ML-DFT-r2SCAN predicts that a-W–Si–B (42 at.% W, 9 at.% Si and 49 at.% B) (remark: a learned potential made the glass) has a volumetric mass density of 12.68 g/cc.
ML-DFT-r2SCAN gives Na3Cr2H9 (I-4c2) a predicted electronic band gap of 3.14 eV.
ML-DFT-r2SCAN gives the Zr-Cu-Zn-Al compound Zr₅Cu₄ZnAl₁₅ (I4mm) a shear modulus of elasticity of 77 GPa.
ML-r2SCAN with HSE06 band edges gives a film of ErS on Ge(001) (remark: this method failed a lab check; 4f levels left out) a barrier height Φ_Bn of 0.64 eV.
ML-HSE06 with spin–orbit coupling gives AlP₀.₈₇₅Sb₀.₁₂₅/GaAs₀.₈₁₂₅P₀.₁₈₇₅, (001) orientation, at the in-plane lattice constant of In₀.₁₈₇₅Al₀.₈₁₂₅As (remark: this method failed a lab check) a CBO (GaAs₀.₈₁₂₅P₀.₁₈₇₅ − AlP₀.₈₇₅Sb₀.₁₂₅) of 0.26 eV.
ML-DFT-r2SCAN predicts that K₄GeTe₃ (C2/m) has a formation enthalpy of -0.97 eV/atom.
ML-r2SCAN+rVV10 gives ReSbO₂F₈ (P2₁/c) a bulk modulus B of 17.9 GPa.
ML-DFT-r2SCAN gives the (112) facet of EuCo₂P₂ (europium cobalt phosphide) (I4/mmm) a work function φ of 3.72 eV.
ML-r2SCAN+rVV10 predicts that a CaSe(100)/HfSe₂(0001) stack (remark: this method failed a lab check) has a work of separation W_sep of 0.33 J/m^2.
ML-r2SCAN+rVV10 predicts that a-Si-Mg-O-N (cation ratio Si:Mg = 82:18, N/(N+O) = 0.26) (remark: a learned potential made the glass) has a volumetric mass density of 2.63 g/cc.
ML-DFT-HSE06 predicts that La₂Ti₄O₁₁ (lanthanum titanium oxide) (C2/c) has an optical dielectric constant of 4.48.
ML-r2SCAN+rVV10 predicts that single-layer MoTe₂/ZrN(100) has a work per unit area to rigidly separate the interface of 1.23 J/m^2.
ML-r2SCAN+rVV10 with HSE06 band edges gives the LaAlO₃(112̄0)–Pt(001) interface a barrier height Φ_Bn of 2.33 eV.
ML-DFT-r2SCAN gives Ba6Ca4Zn5As10 (P4bm) a shear modulus of elasticity of 26.9 GPa.
ML-DFT-r2SCAN predicts that the Sc-Mg-Al compound Sc₅Mg₄Al (P4/mmm) (remark: without LO-TO splitting) has a top zone-centre optical mode of 300 cm-1.
ML-r2SCAN+rVV10 predicts that TaCsSBr₄ (C2) has an average electron effective mass of 1.76 m₀.
ML-r2SCAN+rVV10 and HSE06 predicts that Ba3Zr2S7 (C2/m) has an optical dielectric constant of 6.62.
ML-HSE06 with spin–orbit coupling gives In₀.₈₁₂₅Ga₀.₁₈₇₅As/In₀.₇₅Al₀.₂₅As₀.₁₂₅P₀.₈₇₅, (001) orientation, at the in-plane lattice constant of In₀.₂₅Ga₀.₇₅As (remark: this method failed a lab check) a CBO (In₀.₇₅Al₀.₂₅As₀.₁₂₅P₀.₈₇₅ − In₀.₈₁₂₅Ga₀.₁₈₇₅As) of 0.72 eV.
ML-DFT-r2SCAN predicts that the Ta-Nb-Rh-W compound Ta₆Nb₄RhW (P4/mcc) has a formation enthalpy of -0.13 eV/atom.
ML-r2SCAN with HSE06 band edges gives a film of AuCu₃ on BeTe(001) (remark: this method failed a lab check) a barrier height Φ_Bn of 1.88 eV.
ML-DFT-r2SCAN gives a crystalline V₃Lu gate on amorphous HfSiO₄ (remark: a learned potential made the glass; this method failed a lab check) a gate electrode EWF of 3.75 eV.
ML-HSE06 with spin–orbit coupling predicts that AlAs₀.₉₃₇₅P₀.₀₆₂₅/In₀.₁₈₇₅Ga₀.₈₁₂₅As₀.₈₁₂₅P₀.₁₈₇₅, (001) orientation, at the in-plane lattice constant of In₀.₁₂₅Al₀.₈₇₅As (remark: this method failed a lab check) has a CBO (In₀.₁₈₇₅Ga₀.₈₁₂₅As₀.₈₁₂₅P₀.₁₈₇₅ − AlAs₀.₉₃₇₅P₀.₀₆₂₅) of -0.24 eV.
ML-DFT-r2SCAN gives Fe–Ta–Zr amorphous alloy (46 at.% Fe, 30 at.% Ta and 24 at.% Zr) (remark: a learned potential made the glass) a volumetric mass density of 10.46 g/cc.
ML-r2SCAN+rVV10 predicts that a hexagonal La(0001)/hexagonal NiSi₂(101̄1) stack (remark: this method failed a lab check) has a work of separation W_sep of 3.02 J/m^2.